Learned estimates of DFT results for possibly hypothetical materials

ML-HSE06 + spin-orbit coupling run on GaP₀.₁₂₅As₀.₈₇₅–Ga₀.₅₆₂₅Al₀.₄₃₇₅As heterointerface on AlAs₀.₈₁₂₅P₀.₁₈₇₅(001) (remark: this method failed a lab check) finished: valence band offset ΔE_v (positive if lower in Al₀.₄₃₇₅Ga₀.₅₆₂₅As) = 0.2 eV
ML-HSE06 + spin-orbit coupling run on InAs–In₀.₆₂₅Ga₀.₃₇₅As₀.₈₁₂₅Sb₀.₁₈₇₅ heterointerface on Al₀.₄₃₇₅Ga₀.₅₆₂₅Sb(001) (remark: this method failed a lab check) finished: valence band offset ΔE_v (positive if lower in In₀.₆₂₅Ga₀.₃₇₅As₀.₈₁₂₅Sb₀.₁₈₇₅) = -0.2 eV
ML-HSE06 + spin-orbit coupling run on In0.5Al0.5As0.625Sb0.375/Hg0.1875Cd0.8125Se on In0.75Al0.25As(001) (remark: this method failed a lab check) finished: valence band offset ΔE_v (positive if lower in Hg₀.₁₈₇₅Cd₀.₈₁₂₅Se) = 0.8 eV
ML-HSE06 + spin-orbit coupling run on In0.5625Ga0.4375As0.5P0.5/GaAs on InP(001) (remark: this method failed a lab check) finished: valence band offset ΔE_v (positive if lower in GaAs) = -0.3 eV
ML-HSE06 + spin-orbit coupling run on MgSe–Hg₀.₅Cd₀.₅S₀.₈₁₂₅Te₀.₁₈₇₅ heterointerface on InP(001) (remark: this method failed a lab check) finished: valence band offset ΔE_v (positive if lower in Hg₀.₅Cd₀.₅S₀.₈₁₂₅Te₀.₁₈₇₅) = -1.0 eV
ML-HSE06 + spin-orbit coupling run on Ge₀.₉₆₈₇₅Si₀.₀₃₁₂₅–Ge₀.₅₉₃₇₅Si₀.₄₀₆₂₅ heterointerface on In₀.₁₂₅Ga₀.₈₇₅As(110) (remark: this method failed a lab check) finished: valence band offset ΔE_v (positive if lower in Si₀.₄₀₆₂₅Ge₀.₅₉₃₇₅) = 0.2 eV
ML-HSE06 + spin-orbit coupling run on In0.25Ga0.75N/Mg0.25Cd0.125Zn0.625O on Mg0.3125Zn0.6875O(10−10) (remark: this method failed a lab check) finished: valence band offset ΔE_v (positive if lower in Mg₀.₂₅Cd₀.₁₂₅Zn₀.₆₂₅O) = 0.3 eV
ML-HSE06 + spin-orbit coupling run on GaSb₀.₃₁₂₅As₀.₆₈₇₅–Ga₀.₁₂₅Al₀.₈₇₅As heterointerface on InP(001) (remark: this method failed a lab check) finished: valence band offset ΔE_v (positive if lower in Al₀.₈₇₅Ga₀.₁₂₅As) = 0.7 eV